Predictions of a model fitted to DFT for real and hypothetical materials (not first-principles results).

Compound & Space group & Method & Long-wavelength refractive index \\
\hline
TlVCNF$_{2}$ & C2/c & ML-r2SCAN+rVV10 shifted to the HSE06 gap & 2.15 \\
CdZnSeS & R3m & ML-r2SCAN shifted to the HSE06 gap & 2.40 \\
K$_{2}$Rb$_{3}$Gd$_{4}$Cu$_{3}$Se$_{10}$ & P$\bar{1}$ & ML-r2SCAN+rVV10 shifted to the HSE06 gap & 2.41 \\
Li3Hf2TlSb4Se12 & P-1 & ML-r2SCAN+rVV10 shifted to the HSE06 gap & 3.28 \\
NiFeF$_{4}$ & Pnc2 & ML-r2SCAN+U shifted to the HSE06 gap & 1.563 \\
LiNpSbS4 & Imma & ML-r2SCAN+rVV10 shifted to the HSE06 gap & 2.71 \\
Cs$_{2}$CdCoPd$_{2}$F$_{10}$ & Imma & ML-r2SCAN shifted to the HSE06 gap & 1.67 \\
Ba$_{4}$SrSn$_{5}$O$_{15}$ & R$\bar{3}$m & ML-r2SCAN shifted to the HSE06 gap & 1.98 \\
PdNb$_{2}$O$_{6}$ & Pmna & ML-r2SCAN shifted to the HSE06 gap & 2.39 \\
NaPdCrO$_{4}$ & Imma & ML-r2SCAN+U shifted to the HSE06 gap & 2.35 \\
BaAl2P2 & P21/c & ML-r2SCAN shifted to the HSE06 gap & 3.10 \\
Cs$_{6}$Tl$_{3}$Mo$_{2}$RhF$_{18}$ & R3 & ML-r2SCAN+U shifted to the HSE06 gap & 1.67 \\
BaNaBrF6 & P312 & ML-r2SCAN shifted to the HSE06 gap & 1.529 \\
Sr$_{2}$PrSbO$_{6}$ & P2$_{1}$/c & ML-r2SCAN shifted to the HSE06 gap & 1.89 \\
CaSi$_{4}$Pb$_{6}$I$_{4}$O$_{21}$F$_{8}$ & Pm & ML-r2SCAN shifted to the HSE06 gap + SOC & 1.92 \\
Rb$_{2}$NaSbSe$_{3}$S & Pca2$_{1}$ & ML-r2SCAN+rVV10 shifted to the HSE06 gap & 2.12 \\
B$_{14}$H$_{19}$Si$_{3}$O$_{3}$ & P$\bar{1}$ & ML-r2SCAN+rVV10 shifted to the HSE06 gap & 1.73 \\
Hg$_{2}$UO$_{2}$(AsO$_{4}$)$_{2}$ & P$\bar{1}$ & ML-r2SCAN shifted to the HSE06 gap & 1.87 \\
NbSBr$_{3}$ & P2/c & ML-r2SCAN+rVV10 shifted to the HSE06 gap & 2.37 \\
NaTiF$_{5}$ & C2/c & ML-r2SCAN shifted to the HSE06 gap & 1.494 \\
RbBe$_{2}$GaF$_{8}$ & R$\bar{3}$m & ML-r2SCAN shifted to the HSE06 gap & 1.370 \\
CsAgPaF$_{6}$ & P$\bar{3}$1c & ML-r2SCAN+rVV10 shifted to the HSE06 gap & 1.488 \\
Li$_{2}$PbPuSe$_{4}$ & P$\bar{3}$m1 & ML-r2SCAN+rVV10 shifted to the HSE06 gap & 3.08 \\
BaFe$_{2}$F$_{8}$ & C2/m & ML-r2SCAN shifted to the HSE06 gap & 1.60 \\
LuInO3 & Pnma & ML-r2SCAN shifted to the HSE06 gap & 2.01 \\
Ba$_{2}$Rh$_{2}$FeF$_{12}$ & P$\bar{1}$ & ML-r2SCAN+U shifted to the HSE06 gap & 1.70 \\
GdScCu2O2Se2 & P4mm & ML-r2SCAN shifted to the HSE06 gap & 2.74 \\
Nb$_{2}$Ir$_{2}$InBi & P1 & ML-r2SCAN shifted to the HSE06 gap & 4.50 \\
MgZrO$_{3}$ (magnesium zirconate) & Pbam & ML-r2SCAN shifted to the HSE06 gap & 1.95 \\
MoSeBr & Pmmn & ML-r2SCAN+rVV10 shifted to the HSE06 gap & 3.11 \\
TlF$_{3}$ (thallium(III) fluoride) & P2$_{1}$/c & ML-r2SCAN+rVV10 shifted to the HSE06 gap & 1.75 \\
GaHfTaO$_{6}$ & P$\bar{3}$1c & ML-r2SCAN shifted to the HSE06 gap & 2.10 \\